# Output of a DFT surrogate for materials that may not exist

ScGaFeCoCu2 (P63mc) by ML-r²SCAN → minimum plasma frequency 2.4 eV
Er2Ga9Cu3Sn9Pt3 (Pmc21, no. 26) by ML-r²SCAN → imaginary relative permittivity (2nk) at 633 nm 32
SnTa2O3Cl8 (010) (P-1, no. 2), from the bulk band edges by ML-r2SCAN+rVV10 → conduction band minimum below the vacuum level 5.0 eV
P2Te (C2/m) by ML-r2SCAN+rVV10 → lightness (L*) 69
Ni(SbF6)2 (P-1, no. 2) by ML-r2SCAN+U+rVV10 shifted to the HSE06 gap → long-wavelength refractive index 1.52
Sr2RhPd3Sn4 (P-4m2, no. 115) by ML-r²SCAN → elastic constant C66 13 GPa
VSb2 (R-3m) by ML-r2SCAN+rVV10 → N(EF) 0.38 per eV per atom
Sr2ZnAs2 (Cmc21) by ML-r²SCAN → ionic permittivity 8
tetragonal lanthanum orthoniobate by ML-r2SCAN+SOC → r²SCAN energy gap with spin-orbit interaction 4.7 eV
cubic PtP2(110) on a cubic GaAs(110) substrate by ML-r2SCAN+rVV10 → minimum interfacial distance 2.3 angstrom
MgMnFO4 (Imma, no. 74) by ML-r2SCAN+U → vibrational free energy at 50 K 77 meV/atom
Ta2Si2TcNiMo9 (P4/nmm, no. 129) by ML-r²SCAN → elastic constant C12 163 GPa